| formula | space group | case | method | remark | result |
|---|---|---|---|---|---|
| HfSiO4 (100) covered by TiAl (101) | - | - | ML-r²SCAN+rVV10 with HSE06 band edges | - | electron barrier 2.28 eV |
| 1L-phosphorene/CoSi2 (111) | - | - | ML-r²SCAN+rVV10 with HSE06 band edges | this method failed a lab check | electron barrier 0.56 eV |
| KLu3AlBiO8 | C2, #5 | oxygen vacancy defect | ML-DD-RSH-CAM | further charges may be stable | transition level above valence band (+1/0) 3.52 eV |
| LaGa15O24 | C2, #5 | - | ML-DFT (r2SCAN) | - | electronic permittivity 3.88 |